Machine-learning estimates, not calculations

Ge, interstitial Ni atoms in the +2 charge state, diamond-cubic / ML-r2SCAN / diffusion barrier: 0.48 eV
3C-SiC (F-43m), complex of Te occupying one C site and substitutional Al on the Si site at nearest-neighbour separation / ML-HSE06 / binding energy (positive if they attract) (Al_Si(-1) + Te_C(+2) → Al_Si–Te_C(+1)): 1.31 eV
cubic Sc2O3 (Ia-3), complex of a Mg atom occupying a Sc site and S substituting for O / ML-estimated HSE06 (remark: shallow levels aren't counted) / E(+1/-1) − E_VBM: 2.32 eV
wurtzite BeO (P63mc), In occupying one Be site and substitutional Ga on the Be site on neighbouring sites / estimated HSE06 / association energy for Ga_Be(+1) + In_Be(+1) → Ga_Be–In_Be(+2): -0.84 eV
BAs (F-43m), +1 state of mobile interstitial Pd, zinc-blende / ML-predicted r2SCAN / migration energy: 1.01 eV
theta-Al2O3, K on Al's site next to interstitial Mn / estimated HSE06 / binding energy (positive if they attract) (K_Al(0) + Mn_i(+3) → K_Al–Mn_i(+3)): 1.26 eV
h-BN (P63/mmc), Mg substituting for B paired with Sc substituting for B / estimated HSE06 / complex binding energy with E_F at the valence band's top: 1.15 eV
monoclinic ZrO2, Al_Zr-Te_O pair / estimated HSE06 / binding energy of the +5 complex: 4 eV